| Formula | Functional | Remark | Interfacial cleavage energy [J m-2] |
|---|---|---|---|
| Tl(0001)/SrF2(110) (fluorite structure) stack | ML-r²SCAN+rVV10 | this method failed a lab check | 0.34 |
| Nb(110) on Mo-ended Mo3Si(001) (A15 structure) | ML-r²SCAN+rVV10 | this method failed a lab check | 4.37 |
| Mg(0001)/SnO2-ended BaSnO3(001) (cubic perovskite structure) stack | ML-r²SCAN+rVV10 | this method failed a lab check | 2.20 |
| Os(0001) on TiN(001) (rock salt structure) | ML-r²SCAN+rVV10 | this method failed a lab check | 2.91 |
| Sb(0001)/SrMoO4(112) (scheelite structure) stack | ML-r²SCAN+rVV10 | this method failed a lab check | 0.33 |
| Sn(100)/Ti2N(101) (anti-rutile structure) stack | ML-r²SCAN+rVV10 | this method failed a lab check | 2.40 |
| TiAl(101) on MoSi-ended Mo5Si3(110) (W5Si3 structure) | ML-r²SCAN+rVV10 | this method failed a lab check | 3.99 |
| Au(001)/Ta2C(01−11) (anti-CdI2 structure) stack | ML-r²SCAN+rVV10 | this method failed a lab check | 3.22 |
| Os(0001)/OsO2(101) (rutile structure) stack | ML-r²SCAN+rVV10 | this method failed a lab check | 2.99 |
| Pd(111)/HfC(001) (rock salt structure) stack | ML-r²SCAN+rVV10 | this method failed a lab check | 3.27 |
| Al(001)/SiO2(100) (rutile structure) stack | ML-r²SCAN+rVV10 | this method failed a lab check | 0.19 |
| CuZn(110)/NaTaO3(120) (orthorhombic perovskite structure) stack | ML-r²SCAN+rVV10 | this method failed a lab check | 0.60 |
| Fe(110)/B-ended MgB2(0001) (aluminium diboride structure) stack | ML-r²SCAN+rVV10 | this method failed a lab check | 5.71 |
| Ag(111)/BaWO4(101) (scheelite structure) stack | ML-r²SCAN+rVV10 | this method failed a lab check | 0.42 |
| Au(111) on TiB(101) (FeB structure) | ML-r²SCAN+rVV10 | this method failed a lab check | 2.98 |
| Mo(110)/SiC(10−10) (4H structure) stack | ML-r²SCAN+rVV10 | this method failed a lab check | 4.08 |